Estimated by a model fitted to DFT

When Pnma BaCl2(001) on Pnma BaSi2O5(100) is calculated with estimated r2SCAN+rVV10, the interfacial work of separation is 0.81 J m-2.
When the HfMo2(110) (Fd-3m)/YPt2(110) (Fd-3m) interface is calculated with estimated r2SCAN+rVV10, the interfacial work of separation is 4.7 J m-2.
We ran estimated r2SCAN+rVV10 on the Y2BiO2(001) (I4/mmm)/Hf2Ge(211) (I4/mcm) interface and found that its interfacial work of separation is 2.16 J m-2.
We ran estimated r2SCAN+rVV10 on the In(101) (I4/mmm)/CoPt(100) (P4/mmm) interface and found that its interfacial work of separation is 2.98 J m-2.
When the RuO2(110) (P42/mnm)/SnS2(0001) (P-3m1) interface is calculated with estimated r2SCAN+rVV10 (remark: this method failed a lab check: work of separation), the interfacial work of separation is 0.34 J m-2.
We ran estimated r2SCAN+rVV10 on the ZnPdF6(01-12) (R-3)/ScAl3N4(010) (Cm) [wurtzite (11-20)] interface and found that its interfacial work of separation is 3.62 J m-2.
We ran estimated r2SCAN+rVV10 on the Ta(110) (Im-3m)/Bi2TeO5(100) (Aem2) interface (remark: this method failed a lab check: work of separation) and found that its interfacial work of separation is 3.62 J m-2.
We ran estimated r2SCAN+rVV10 on the ErMg(100) (Pm-3m)/NbRuSb(100) (F-43m) interface (remark: this method failed a lab check: work of separation) and found that its interfacial work of separation is 2.89 J m-2.
When the HfGe2(021) (Cmcm)/Xe(111) (Fm-3m) interface is calculated with estimated r2SCAN+rVV10 (remark: this method failed a lab check: work of separation), the interfacial work of separation is 0.23 J m-2.
We ran estimated r2SCAN+rVV10 on the MnPd(110) (P4/mmm)/PrHg(110) (Pm-3m) interface and found that its interfacial work of separation is 2.39 J m-2.
When the MoO2(100) (P42/mnm)/Nb6C5(021) (C2/m) interface is calculated with estimated r2SCAN+rVV10, the interfacial work of separation is 2.26 J m-2.
When Im-3m Cr(111) on Fm-3m PbSe(111) is calculated with estimated r2SCAN+rVV10 (remark: this method failed a lab check: work of separation), the interfacial work of separation is 1.73 J m-2.